# Values estimated by a neural network (not first-principles results)

| formula | symmetry | theory | birefringence at a wavelength of 589 nm |
|---|---|---|---|
| ordered Ba2MgBe3Se1.5S4.5 | Pmn2_1 | ML-r²SCAN+rVV10 shifted to the HSE06 gap | 0.03 |
| rubidium gold sulfide Rb4Au6S5 | P-62c | ML-r²SCAN+rVV10 shifted to the HSE06 gap | 0.17 |
| SrMnRhO6 | P312 | ML-r²SCAN shifted to the HSE06 gap | 0.9 |
| silver cerium iron oxide Ag2CeFe2O6 | R-3m | ML-r²SCAN+U shifted to the HSE06 gap | 0.18 |
| Cs3AcF6 | P21/c | ML-r²SCAN shifted to the HSE06 gap | 0.003 |
| titanium ruthenium antimonide Ti2Ru3Sb2 | R3m | ML-r²SCAN shifted to the HSE06 gap+SOC | 0.3 |
| GeO4Ru | I4_1md | ML-r²SCAN+U shifted to the HSE06 gap | 0.4 |
| AsCsFrPZn2 | P-6m2 | ML-r²SCAN+rVV10 shifted to the HSE06 gap | 0.8 |
| Ca2FeIO3 | P4/nmm | ML-r²SCAN+U shifted to the HSE06 gap | 0.04 |
| ordered KLiZn0.5Cd0.5Se2 | R3m | ML-r²SCAN shifted to the HSE06 gap | 0.07 |
| C38H30CuN4O4 | P-1 | ML-r²SCAN shifted to the HSE06 gap | 0.4 |
| gallium scandium telluride GaScTe3 | C2/m | ML-r²SCAN+rVV10 shifted to the HSE06 gap | 0.5 |
| calcium tin lead sulfide Ca4SnPbS7 | I4 | ML-r²SCAN+rVV10 shifted to the HSE06 gap | 0.14 |
| Br2Cl4PuTl2 | C2/m | ML-r²SCAN+rVV10 shifted to the HSE06 gap | 0.10 |
| C2O6RbY | P1 | ML-r²SCAN shifted to the HSE06 gap | 0.12 |
| AsLi7N4 | P4_2/nmc | ML-r²SCAN shifted to the HSE06 gap | 0.04 |